{"formula": "KYSi2O6", "sg": "P21/c", "xc": "ML-DFT-r2SCAN", "me* [m_0]": 0.51}
{"formula": "GaKO₂", "sg": "No. 33", "xc": "ML-HSE06 with spin-orbit coupling where it matters, over all directions", "me* [m_0]": 0.41}
{"formula": "AlLaMgO₄", "sg": "No. 4", "xc": "ML-DFT-r2SCAN", "me* [m_0]": 0.75}
{"formula": "SnRhNa₄O₆", "sg": "No. 5", "xc": "ML-DFT-r2SCAN", "me* [m_0]": 12.1}
{"formula": "CdMnN₂O₆", "sg": "No. 148", "xc": "ML-r²SCAN+U", "me* [m_0]": 3.2}
{"formula": "GeRuTe", "sg": "No. 165", "xc": "ML-r²SCAN+rVV10", "me* [m_0]": 0.55}
{"formula": "VAlO₃", "sg": "No. 82", "xc": "ML-r²SCAN+U", "me* [m_0]": 5.6}
{"formula": "NpS₂Br₂", "sg": "No. 12", "xc": "ML-r²SCAN+rVV10", "me* [m_0]": 17.8}
{"formula": "Ga₄In₃ScSe₁₂", "sg": "No. 55", "xc": "ML-r²SCAN+rVV10", "me* [m_0]": 0.34}
{"formula": "La₃Ac₆Br₂ClO₁₂", "sg": "No. 4", "xc": "ML-DFT-r2SCAN", "me* [m_0]": 0.57}
{"formula": "AlLi₄B₂BrF₁₄", "sg": "No. 123", "xc": "ML-DFT-r2SCAN", "me* [m_0]": 6.0}
{"formula": "Ca₂K₃SbO₆", "sg": "No. 12", "xc": "ML-DFT-r2SCAN", "me* [m_0]": 0.47}
{"formula": "Li2PtCl6", "sg": "R-3", "xc": "ML-r²SCAN+rVV10", "me* [m_0]": 3.4}
{"formula": "Mn₂SrF₆", "sg": "No. 162", "xc": "ML-DFT-r2SCAN", "me* [m_0]": 0.55}
{"formula": "AlGaCaO₄", "sg": "No. 74", "xc": "ML-DFT-r2SCAN", "me* [m_0]": 0.37}
{"formula": "K₅PO₄F₂", "sg": "No. 2", "xc": "ML-DFT-r2SCAN", "me* [m_0]": 0.56}
{"formula": "V₂Ti₂ScGdO₁₂", "sg": "No. 102", "xc": "ML-DFT-r2SCAN", "me* [m_0]": 2.51}
{"formula": "CuTlPS₃", "sg": "No. 14", "xc": "ML-DFT-r2SCAN", "me* [m_0]": 0.84}
{"formula": "AuF3", "sg": "Fd-3m", "xc": "ML-DFT-r2SCAN", "me* [m_0]": 1.32}
{"formula": "BaKrF₈", "sg": "No. 89", "xc": "ML-r²SCAN+rVV10", "me* [m_0]": 5.2}
{"formula": "CrCaGe₂O₆", "sg": "No. 2", "xc": "ML-r²SCAN+U", "me* [m_0]": 0.47}
{"formula": "Ni₃Co₄Mg₂Li₃O₁₂", "sg": "No. 13", "xc": "ML-r²SCAN+U", "me* [m_0]": 5.1}
{"formula": "MoTeO₆", "sg": "No. 148", "xc": "ML-DFT-r2SCAN", "me* [m_0]": 0.59}
{"formula": "PaTl₂LiSe₄", "sg": "No. 82", "xc": "ML-r²SCAN+rVV10", "me* [m_0]": 9.7}
{"formula": "W₃Zr₄Ba₄O₁₆", "sg": "No. 160", "xc": "ML-DFT-r2SCAN", "me* [m_0]": 1.20}
{"formula": "Li2BaZrO4", "sg": "I-42m", "xc": "ML-DFT-r2SCAN", "me* [m_0]": 0.66}
{"formula": "NH₆InP₂O₆", "sg": "No. 164", "xc": "ML-r²SCAN+rVV10", "me* [m_0]": 0.62}
{"formula": "C₁₄H₁₀MnN₆O₄", "sg": "No. 9", "xc": "ML-r²SCAN+rVV10", "me* [m_0]": 7.2}
{"formula": "Co₃CaGe₄F₂₄", "sg": "No. 5", "xc": "ML-r²SCAN+U", "me* [m_0]": 15.4}
{"formula": "RhAc₄LiO₈", "sg": "No. 65", "xc": "ML-DFT-r2SCAN", "me* [m_0]": 1.09}
{"formula": "rhombohedral ULu₆O₁₂", "xc": "ML-DFT-r2SCAN", "me* [m_0]": 26.0}
{"formula": "K2CuCdCl5", "sg": "Ama2", "xc": "ML-r²SCAN+rVV10", "me* [m_0]": 0.49}